ML-r2SCAN predicts that a (10-11) slab of Sc2MoAs [R-3m, rhombohedral] has a surface energy of 1.20 J/m².
ML-r2SCAN gives a neutral Ru-site vacancy in ScZrNiRu [Pmmm, orthorhombic] (Ru-rich) a formation energy of 1.95 eV.
ML-r2SCAN gives GeO(SO4) [Pna21] a predicted band gap of 3.94 eV.
ML-r2SCAN predicts that Pr2SeTe2 [Pnma, orthorhombic] (temperature: 300) has a mean lattice thermal conductivity with one isotope of each element at 300 K by the Boltzmann equation in r2SCAN of 1.61 W/(m K).
ML-GW (G₀W₀@r2SCAN) gives SrCaTl4Te2S2 [P42nm] a predicted band gap of 1.37 eV.
ML-r2SCAN+rVV10 predicts that a (0001) slab of Cs3Zr7BCl20 [R-3c, rhombohedral] has a surface energy of 0.20 J/m².
ML-r2SCAN predicts that a crystalline IrNi gate on Al2O3 (remark: a learned potential made the glass; this method failed a lab check) has an effective work function of 5.13 eV.
ML-r2SCAN+U predicts that CuMoF6 [Pmc21, orthorhombic] has a hole mass of 5.3 m_e.